Output of a DFT surrogate (not calculations).

Q: What does ML-DFT (r2SCAN) give for Hf2PdZn3 (P6/mmm)?
A: The ħω_p is 4.18 eV.

Q: What does ML-r2SCAN+rVV10 give for monolayer BiOI on Cd(0001)?
A: The ideal work of separation (unrelaxed) is 0.34 J/m^2.